Properties predicted by machine learning (not simulated directly).

We ran ML-r2SCAN on strontium hafnium sulfide (SrHfS3) in #140 (remark: without LO-TO splitting) and found that its highest Γ-point phonon frequency is 425 cm-1.
When Sr4Sn3VO12 in #69 is calculated with ML-r2SCAN+U (remark: without LO-TO splitting), the highest Γ-point phonon frequency is 803 cm-1.
When the a-HfO2/largely disordered AgMo interface, interfacial oxygen 2 nm⁻² is calculated with ML-r2SCAN (remark: a learned potential made the glass), the unrelaxed interfacial separation energy per unit area is 2.1 J m-2.
We ran ML-r2SCAN on a neutral Rh vacancy in Mn3Rh in #63 (Rh-rich conditions) and found that its ΔEf is 2.5 eV.